crystal  theory  remark  ΔVth [V]
a-SiO2/a-HfO2 interface with Rb–Zr oxide interlayer (cation ratio 50:50)  ML-DFT-r2SCAN  a learned potential made the glass; this method failed a lab check; the HfO2 is largely crystalline  -1.154
a-SiO2/a-HfO2 interface with Sn–Tm oxide interlayer (cation ratio 75:25)  ML-DFT-r2SCAN  a learned potential made the glass; this method failed a lab check; the HfO2 is largely crystalline  -0.065
amorphous SiO2/HfO2 with an oxide layer of 75% Ga and 25% La  ML-DFT-r2SCAN  a learned potential made the glass; this method failed a lab check; the HfO2 is largely crystalline  -0.154
a-SiO2/a-HfO2 interface with Ce–Pm oxide interlayer (cation ratio 50:50)  ML-DFT-r2SCAN  a learned potential made the glass; this method failed a lab check; the HfO2 is largely crystalline  -0.506